# Surrogate-model predictions for materials that may not exist (not first-principles results)

With ML-r²SCAN, we obtain for a (001)-oriented MgAl₈Cd₆As₈Se₇ surface [P2₁, No. 4] (from the bulk band edges) a VBM depth below vacuum of 5.52 eV. With ML-r²SCAN, we obtain for a (145̄0)-oriented ordered AgTa₀.₅Nb₀.₅O₃ surface [R3, No. 146] (from the bulk band edges) a VBM depth below vacuum of 6.58 eV. With ML-r²SCAN, we obtain for a (110)-oriented beta-LiGaO₂ surface (from the bulk band edges) a VBM depth below vacuum of 7.20 eV. Calculations on the (0001) surface of Bi4As2Se3 [P-3m1] (from the bulk band edges) with ML-HSE yield a VBM depth below vacuum of 5.77 eV. Calculations on the (210) surface of BaPbO3 [P4mm] (from the bulk band edges) with ML-HSE yield a VBM depth below vacuum of 5.80 eV. With ML-HSE, we obtain for a (100)-oriented SrZr₃CS₅ surface [Pnma, No. 62] (from the bulk band edges) a VBM depth below vacuum of 4.66 eV. Calculations on a (001)-oriented K₆Li₉Ga₃MoPd₂O₁₈ surface [C2/m, No. 12] (from the bulk band edges) with ML-HSE yield a VBM depth below vacuum of 2.74 eV. With ML-r2SCAN+rVV10, we obtain for the (0001) face of aluminum bismuth telluride (AlBiTe₃) [P3̄1m, No. 162] (from the bulk band edges) a VBM depth below vacuum of 5.24 eV. Calculations on the (001) face of lithium calcium plutonium oxide (LiCaPuO₅) [C2/c, No. 15] (from the bulk band edges) with ML-HSE yield a VBM depth below vacuum of 7.09 eV. Calculations on a (201)-oriented PbMg₂(PO₄)₂(OH)₂ surface [C2/m, No. 12] (from the bulk band edges) with ML-HSE yield a VBM depth below vacuum of 8.63 eV. With ML-r2SCAN+rVV10, we obtain for the (101) face of potassium cadmium chloride (K₂CdCl₄) [I4/mmm, No. 139] (from the bulk band edges) a VBM depth below vacuum of 6.68 eV. Calculations on the (10-14) surface of SrHf(BO3)2 [R-3c] (from the bulk band edges) with ML-r²SCAN yield a VBM depth below vacuum of 7.14 eV. With ML-r²SCAN, we obtain for the (110) surface of Hf4Cu5O13 [I4/m] (from the bulk band edges) a VBM depth below vacuum of 5.75 eV. Calculations on the (101̄) face of aluminum titanium oxide (AlTi₃O₈) [P1̄, No. 2] (from the bulk band edges) with ML-r2SCAN+U yield a VBM depth below vacuum of 7.11 eV. With ML-r²SCAN, we obtain for the (101̄) face of yttrium titanium oxide (Y₂Ti₄O₁₁) [C2/c, No. 15] (from the bulk band edges) a VBM depth below vacuum of 7.48 eV. With ML-HSE, we obtain for a (105)-oriented Ta₂CdSe₃O₃ surface [P4/mmm, No. 123] (from the bulk band edges) a VBM depth below vacuum of 6.07 eV.